# Values estimated by a neural network for real and hypothetical materials (not calculations)

With ML-r2SCAN+U and HSE06, we obtain for BaNbInO6 (space group Cm) an ionic contribution to the dielectric constant of 15.
With ML-r2SCAN meta-GGA, we obtain for ScSi2O6 (space group #13) an ionic contribution to the dielectric constant of 3.6.
Calculations on Hf3Ba4S10 (space group #139) with ML-r2SCAN and r2SCAN+rVV10 yield an ionic contribution to the dielectric constant of 40.
Calculations on LuSb24As7S48 (space group #8) with ML-r2SCAN meta-GGA yield an ionic contribution to the dielectric constant of 31.
Calculations on Bi2Sn3Ag2Sr3Te10 (space group #82) with ML-r2SCAN and r2SCAN+rVV10 yield an ionic contribution to the dielectric constant of 47.
Calculations on MgMoO4 (space group Cmcm) with ML-r2SCAN+U and HSE06 yield an ionic contribution to the dielectric constant of 3.4.
Calculations on CuAuP3 (space group C2/m) with ML-r2SCAN meta-GGA yield an ionic contribution to the dielectric constant of 1.0.
With ML-r2SCAN meta-GGA, we obtain for CaSrH4 (space group #215) an ionic contribution to the dielectric constant of 9.